These calculated values have been blurred a little, so none is exact

crystal & symmetry & case & theory & remark & result \\
\hline
alpha-Al2O3 & R-3c & 1NN complex of the Si_Al substitutional defect with a single N atom replacing O & approximate HSE06 & - & (+2/+1) level measured from the valence band maximum 0.61 eV \\
polar orthorhombic HfO2 & - & Y on Hf's site next to Y on Hf's site & approximate HSE06 & the host may rearrange around Y_Hf–Y_Hf(+1) & +1/0 thermodynamic level below the CBM 5.62 eV \\
diamond cubic Si & Fd-3m & Au in place of one Si atom paired with Sb in place of one Si atom & approximate HSE06 & - & complex binding energy, Au_Si(-1) + Sb_Si(+1) → Au_Si–Sb_Si(0) 0.54 eV \\
β-Ga2O3 & - & nearest-neighbour pair of N on the O sublattice and Si at a site normally held by Ga & approximate HSE06 & N_O–Si_Ga(+5) is lower with its parts further apart; N_O–Si_Ga(+5) has rearranged away from the named sites; the host may rearrange around N_O–Si_Ga(+5); N_O–Si_Ga(+5) may not be converged & +5/+2 level, VBM-referenced 0.68 eV \\
HfZrO4 & Pc & Al occupying one Zr site in the first coordination shell of F on the O sublattice, an ordered alloy & approximate HSE06 & - & position of the +1/0 level above the VBM 0 eV \\
4H-SiC & - & substitutional C on the Si sublattice next to a F interstitial & approximate HSE06 & the host may rearrange around C_Si–F_i(0); C_Si–F_i can rearrange into a lower defect & charge-neutral pair binding energy 1.26 eV \\
monoclinic ZrO2 & - & Hf_Zr-Ti_Zr pair & approximate HSE06 & - & transition level above valence band (0/-1) 3.54 eV \\
quartz (SiO2) & P3221 & nearest-neighbor pair of a Sn atom occupying a Si site and Ge in place of one Si atom & approximate HSE06 & - & association energy for Ge_Si(0) + Sn_Si(0) → Ge_Si–Sn_Si(0) -0.12 eV \\